Machine-learning estimates, not calculations

formula & symmetry & case & functional & result \\
\hline
4H-SiC & P63mc & K interstitial with Mg substituting for Si as its nearest neighbour & ML-predicted HSE06 & reaction energy gain for Mg_Si(-2) + K_i(+1) → Mg_Si–K_i(-1) 1.4 eV \\
monoclinic HfO2 & - & vacancy of Hf next to interstitial Fe & estimated HSE06 & binding energy (positive if they attract) (v_Hf(-1) + Fe_i(+2) → v_Hf–Fe_i(+1)) 4.49 eV \\